Estimated by a model fitted to DFT

ML-estimated DFT-HSE06 run on α-Al₂O₃ in R-3c, rhombohedral, complex formed by the vanadium interstitial and Ca on the Al site (remark: shallow levels aren't counted) finished: (-/0) level relative to the valence band maximum = 6.61 eV
ML-HSE06 run on wurtzite GaN, extra, interstitial Be atom next to interstitial Ga finished: binding energy (positive if they attract) (Be_i(+2) + Ga_i(+1) → Be_i–Ga_i(+3)) = -0.6 eV
surrogate HSE06 run on cubic CdTe, Fe on the Cd site paired with an extra, interstitial Te atom finished: stabilization energy of the pair in Fe_Cd(0) + Te_i(0) → Fe_Cd–Te_i(0) = 0.53 eV
ML-estimated HSE06 run on rutile SnO2 in P42/mnm, one Se atom in place of a host O atom in the first coordination shell of an interstitial F atom finished: energy lowering upon pairing, Se_O(+2) + F_i(-1) → Se_O–F_i(+1) = 1.62 eV